Compound; Symmetry; Theory; Result
Ba7ZnFe8As16O44; Pm; ML-r2SCAN+U; largest atomic moment 3.9 μB
KSr2YBr8; P2/m; ML-r2SCAN with spin–orbit coupling; valence spin splitting 0.00 meV
AlRh6Zn5; Cmmm; ML-r2SCAN; highest plasma frequency 6.57 eV
Ba2LaZr3Bi3Au3; F-43m; ML-r2SCAN+rVV10; highest phonon frequency 164 cm-1